## monoclinic CaIn2As2 (P2/m, #10)
ML-r2SCAN and r2SCAN+rVV10 results
lattice contribution to the permittivity ε_latt: 7.0

## Be3In2SiOs3 (R-3m)
ML-r2SCAN results
stiffness matrix element C13: 112 GPa

## trigonal Li2BaMnV2O8 (P-3, #147)
ML-r2SCAN+U results
mdh*: 12.6 m0

## Sc2Tl (P63/mmc)
ML-r2SCAN results
spectral reflectance R(λ) at 450 nm: 42.6 %

## Al0.625In0.375N–Mg0.1875Cd0.0625Zn0.75O heterointerface, coherently strained to (0001)-oriented GaN
ML-HSE06 with spin–orbit coupling results
estimated Eg(Mg0.1875Cd0.0625Zn0.75O): 2.77 eV

## Ti3Ag4Zn2 (Cccm)
ML-r2SCAN results
imaginary part of the dielectric constant due to interband transitions at 1.25 eV: 40.0

## orthorhombic CsNi2CoO6 (Cmcm, #63)
ML-r2SCAN+U results
Pugh's ratio B/G: 2.02

## monoclinic MnNi3P2 (Pm, #6)
ML-r2SCAN results
ωp,max: 2.61 eV

## orthorhombic ZrTi3C4 (Cmmm, #65)
ML-r2SCAN results
cell volume per atom: 10.8 Å³ per atom

## Ir(111) on C(111) (diamond structure)
ML-r2SCAN+rVV10 results
interface spacing: 2.00 Å

## TiAl2V21O41 (C2)
ML-r2SCAN results
energy of cohesion: 6.21 eV/atom

## monoclinic Ca2AlTiO6 (C2/m, #12)
ML-r2SCAN results
wavelength at the reflectance minimum: 654 nm

## NiSi64 (R-3m)
ML-r2SCAN shifted to the HSE06 gap results
estimated excess of the optical onset over the energy gap: 0.919 eV

## monoclinic Na4La3YCr5O21 (Cm, #8), calculated at 300 K
ML-r2SCAN+U results
κ-weighted median phonon speed: 2.54 km/s

## Si-terminated Mo3Si(110) with a Ru(0001) overlayer
ML-r2SCAN+rVV10 results
remark: this method failed a lab check
effective work of adhesion min(W_sep, 2γ_metal): 4.59 J/m^2

## MgCu2F6 (P-31m), at 300 K
ML-r2SCAN results
isochoric heat capacity Cv: 3.16 MJ/(m³ K)